Estimates from a network trained on simulations for known or invented materials:

Calculations on FrIO4 (F-43m) with ML-r2SCAN shifted to the HSE06 gap yield a η_max of an ideal 0.5 μm thick solar cell (direct transitions only) of 0 %. With ML-r2SCAN, we obtain for NbV5AgSn4Pd6 (Pm) a lowest bare plasma energy over all polarisations of 1.5 eV. Calculations on Zr5VSb2 (P-4m2) with ML-r2SCAN yield a minimum unscreened plasma frequency of 1.9 eV. With ML-r2SCAN, we obtain for SrHg3Ti4O12 (R-3) an average volume per atom of 11 Å3/atom. Calculations on Ti3NiIr2B2Al (Amm2) with ML-r2SCAN yield an ε_2 at 5 eV excluding the intraband (Drude) term of 11. With ML-r2SCAN, we obtain for a neutral copper-site vacancy in Pd9Cu3B (P-3m1) a M_tot(with vacancy) − M_tot(pristine) of 0.00 μ_B. Calculations on Pt2SbTe (P-6m2) with ML-r2SCAN yield an optical absorption per unit volume of a small spherical particle in water between 700 and 1350 nm of 3.5 μm²/μm³. With ML-r2SCAN, we obtain for SrNb8Sn3Te2 (Cmcm) an average interband contribution to Im(ε) in the 800–2500 nm range of 33.